1. ZnInAlSe₃S (space group P1): ML-HSE06 double refraction 0.040
2. GaFeO₃ (100) (space group Pnma): ML-r2SCAN+U mean in-plane tensile surface stress 1.15 N/m
3. Li₂Ca₃Si₂ (space group P2₁/c): ML-r2SCAN shifted to the HSE06 gap optical birefringence at 589 nm 0.53
4. Sr₅Sb₃F (space group I4/mcm), at 300 K: ML-r2SCAN+rVV10 phononic thermal diffusivity 0.73 mm²/s
5. a-Al-La-Ge-Hf-O-N (cation ratio Al:La:Ge:Hf = 55:16:15:14, N/(N+O) = 0.23): ML-r2SCAN with HSE06's shift (remark: a learned potential made the glass; this method failed a lab check) refractive index at 633 nm 1.941
6. C2H3AgN4 (space group C2/c): ML-r2SCAN+rVV10 estimated ∂E_g/∂(ln V) 1.46 eV
7. HgSr₈Be₇O₁₆ (space group I-4): ML-r2SCANh net spin moment 0.000 μ_B/atom
8. La₅Rh₂O₁₂ (space group C2/m): ML-r2SCAN shifted to the HSE06 gap birefringence Δn at long wavelengths 0.99
9. Sb₂O₃ (space group R-3c), at 300 K: ML-r2SCAN Wigner coherence term as a percentage of total κ_L 5.6
10. Zr₄LaS (space group C2/m): ML-r2SCAN ε_2^inter(1.5 eV) 29.4
11. Ca₂NiTe₄O₁₀N₂ (space group P-1), at 300 K: ML-r2SCAN+U Wigner coherence term as a percentage of total κ_L 21.2
12. Ca2Bi2Se5 (space group P-3m1), Se vacancy, in the growth that favours it most: ML-r2SCAN+rVV10 with HSE06 band edges (remark: further charges may be stable) defect formation energy of the +2 charge state for E_F at the valence band edge -0.12 eV
13. PrHf3F15 (space group R3m): ML-r2SCAN shifted to the HSE06 gap limiting efficiency of a 0.5-micrometre-thick solar cell based on the direct absorption spectrum 0.0 %
14. Ge₂Tc₃Ga (space group R-3m): ML-r2SCAN mean ε2 over 800–2500 nm (interband only, no Drude term) 38.7
15. TiAl₂Fe₄Pd (space group I4/mmm): ML-r2SCAN Re(ε) at 633 nm -0.9
16. Ta7Nb6NiPt2 (space group Pmmn): ML-r2SCAN R at λ = 450 nm 57.9 %